Estimated by a model fitted to DFT

At the ML-estimated HSE06 level, the nearest-neighbour configuration of Br on the O sublattice and substitutional Si on the Hf site in monoclinic HfO2 (P21/c) shows an equilibrium binding energy at the conduction band's bottom of 0.83 eV.